Q: What does ML-r2SCAN+rVV10 give for Al32Ge15CS16 [P-4, tetragonal]?
A: The density of states effective mass of holes is 2.57 m0.

Task: estimate the ML-r2SCAN+rVV10 result for SnHF3 [Aem2, orthorhombic].
Answer: density of states effective mass of holes 2.82 m0

Q: What does ML-r²SCAN give for Ra2BrO5 [C2, monoclinic]?
A: The density of states effective mass of holes is 7.4 m0.

Task: estimate the ML-r²SCAN result for SrEr4S7 [Pmn21, orthorhombic].
Answer: density of states effective mass of holes 1.40 m0

Q: What does ML-r2SCAN+rVV10 give for Rb2Sc2HgTeSe4 [R3m, rhombohedral]?
A: The density of states effective mass of holes is 1.37 m0.

Q: What does ML-r²SCAN give for Ba2Eu2Sn3Se2O9 [P-1, triclinic]?
A: The density of states effective mass of holes is 4.6 m0.

Q: What does ML-r²SCAN give for Cu2Mg3NpS6 [C2/m, monoclinic]?
A: The density of states effective mass of holes is 2.68 m0.

Q: What does ML-r2SCAN+rVV10 give for TaOF3 [P42/mnm]?
A: The density of states effective mass of holes is 5.8 m0.

Q: What does ML-r2SCAN+rVV10 give for Si3H5N7O5 [P21, monoclinic]?
A: The density of states effective mass of holes is 8.4 m0.

Q: What does ML-r2SCAN+rVV10 give for Cs2YInTe4 [R-3m, rhombohedral]?
A: The density of states effective mass of holes is 1.67 m0.

Task: estimate the ML-r²SCAN result for Gd2CrO2Se2 [P-1, triclinic].
Answer: density of states effective mass of holes 4.7 m0

Q: What does ML-r²SCAN give for Zn5Sn4Ta2O18 [Fmm2, orthorhombic]?
A: The density of states effective mass of holes is 5.2 m0.